ML-r²SCAN gives the neutral Al vacancy (VAl) in Al3Sn (space group Pm-3m, #221) (at the Al-rich extreme) a defect formation energy of -0.2 eV. ML-r²SCAN gives Se2SiSr4 (space group I-42d, #122) a CBM effective mass of 0.6 mₑ. ML-r²SCAN+rVV10 with HSE06 band edges gives Ru(0001) in contact with MgSiN2(100) an Ec − EF at the interface of 3.2 eV. ML-r²SCAN gives Ta3Sn on AlGaN2(000-1) an interface energy per unit area of 0.4 J/m^2. ML-r²SCAN predicts that ordered Zr0.8Ti0.2N(310) surface (space group I4/m, #87) has a surface energy γ of 1.5 J/m^2. ML-HSE gives BiH4Pu2Se2Te (space group R-3m, #166) a predicted band-gap energy of 0.6 eV. ML-r²SCAN+rVV10 predicts that a dilute Cu solute in Bi (space group C2/m) has a solution enthalpy referenced to the pure solute element of 1.1 eV. ML-r²SCAN with hybrid band edges gives amorphous Hf2Ga2O7/GaN (remark: a learned potential made the glass; this method failed a lab check) a conduction band offset (insulator relative to the semiconductor) of 1.4 eV. ML-r²SCAN+rVV10 gives the neutral Ba vacancy (VBa) in BaLiPuSe3 (space group Cmcm, #63) (at the Ba-rich extreme) a defect formation energy of 5.9 eV. an ML model of the study of a defect (r²SCAN, against HSE06's band edges) predicts that H at an interstitial site (H_i) in BeCaO4Si (space group P4_122, #91) (remark: further charges may be stable) has a ΔEf of the defect at midgap under optimal growth conditions for its formation of 1.8 eV. ML-GGA-PBEsol gives Ge3Th5(11-22) surface (space group P6_3/mcm, #193) a surface energy γ of 1.3 J/m^2. ML-r²SCAN gives N3TaTh(110) surface (space group Pm-3m, #221) an IP of 5.2 eV. ML-r²SCAN+rVV10 predicts that GaS monolayer contacted by Ir(110) has an unrelaxed work of separation W_sep of 1.4 J/m^2. ML-r²SCAN gives Co3O11Ta2Y (space group Pn-3, #201) a shear modulus of 126 GPa. ML-r²SCAN+rVV10 predicts that Ta(110) in contact with Nb2C(01−12) (remark: this method failed a lab check) has a work of separation (WoS) of 4.2 J/m^2. an ML model of a learned potential predicts that glassy Si0.52La0.35Sr0.13O0.96N0.49 has a mass density of 4.5 g cm⁻³. ML-HSE gives AsCaCd2Sb(105) surface (space group Immm, #71) (from the bulk band edges) an IP of 4.1 eV. ML-HSE06+D3 predicts that Sb3TeI6Br (space group P3m1) has a predicted band-gap energy of 1.8 eV. ML-r²SCAN+rVV10 with HSE06 band edges predicts that a HfTe3(001) (P2_1/m)/Mg4Ta2O9(0001) (P-3c1) Schottky contact (remark: this method failed a lab check) has an Ec − EF at the interface of 4.5 eV. ML-r²SCAN predicts that Cs3KSnO4 (space group P-1) has a high-frequency dielectric constant ε∞ of 3.1. ML-r²SCAN+rVV10 gives an In4Sn3O12(100) (P-1)/Li(100) (Im-3m) stack (remark: this method failed a lab check) a work of interfacial separation of 3.3 J/m^2. ML-GGA-PBEsol predicts that CuTe5 (space group Cmcm) has a bulk resistivity at room temperature of 35 micro-ohm cm. ML-r²SCAN with HSE06 band edges predicts that an Al substitutional on Zn (AlZn) in S3Sr2Zn (space group Pnma, #62) (in the growth limit that most favours this defect) (remark: further charges may be stable) has a formation energy ΔEf with the Fermi level at the center of the bandgap of -0.4 eV. ML-r²SCAN+rVV10 gives the (101) surface of Rb2HfCl6 (space group P42/mnm) an IP of 7.1 eV. ML-HSE06 on a learned potential's paths gives Te_i migration in ordered Cd0.75Mg0.25Te (space group I-42m, #121) (path: the easiest) a migration energy of 0.2 eV. ML-r²SCAN+rVV10 predicts that Al(111) in contact with Ni2Si(100) (remark: this method failed a lab check) has a work of separation (WoS) of 3.2 J/m^2. ML-HSE gives Bi2F8Ra(100) surface (space group C2/m, #12) (from the bulk band edges) an IP of 7.9 eV. ML-r²SCAN predicts that F4LaLi (space group I4_1/a, #88) has a static εr of 9. ML-r²SCAN predicts that La4S22Y11 (space group Cm, #8) has a predicted band-gap energy of 0.0 eV. ML-r²SCAN predicts that Hf2InNi4Zn (space group P-3m1, #164) has an intraband plasma frequency of 4.5 eV. ML-r²SCAN predicts that the (01-12) surface of Ta3C2S2 (space group P3m1) has a WF of 4.6 eV. ML-r²SCAN+U and HSE06 predicts that NH4NaMgP2O7·3H2O (space group Cc, #9) has a static εr of 5.7.